Properties predicted by machine learning for possibly hypothetical materials.

Q: What does ML-r²SCAN give for Li3SrTcN3 (R-3)?
A: The spacing of the two lowest CBs is 0.13 eV.

Q: What does ML-r2SCAN+rVV10 give for P14H16CdN2O6S (C2/c)?
A: The spacing of the two lowest CBs is 0.00 eV.

Q: What does ML-r²SCAN give for KBiCdO4 (Imma)?
A: The spacing of the two lowest CBs is 1.81 eV.

Task: estimate the ML-r2SCAN+rVV10 result for CaMgTl2PtPbI10 (P312).
Answer: spacing of the two lowest CBs 0.27 eV

Task: estimate the ML-r2SCAN+rVV10 result for ordered ScTeI0.5Cl0.5 (Pmm2).
Answer: spacing of the two lowest CBs 0.06 eV

Task: estimate the ML-r2SCAN+rVV10 result for Cs2Mg3Cl8 (C2/m).
Answer: spacing of the two lowest CBs 1.09 eV

Task: estimate the ML-r²SCAN result for CsNa2NpO5 (Immm).
Answer: spacing of the two lowest CBs 0.64 eV

Task: estimate the ML-r2SCAN+rVV10 result for P16H13NO3S (Imm2).
Answer: spacing of the two lowest CBs 0.04 eV

Q: What does ML-r2SCAN+rVV10 give for ordered KBr0.25Cl0.75 (Cmmm)?
A: The spacing of the two lowest CBs is 1.23 eV.

Q: What does ML-r2SCAN+rVV10 give for Rb3GeS3 (C2/m)?
A: The spacing of the two lowest CBs is 0.65 eV.

Q: What does ML-r2SCAN+rVV10 give for BaPS4 (P-1)?
A: The spacing of the two lowest CBs is 0.29 eV.

Q: What does ML-r2SCAN+rVV10 give for Cs2KYAs2 (Ibam)?
A: The spacing of the two lowest CBs is 0.32 eV.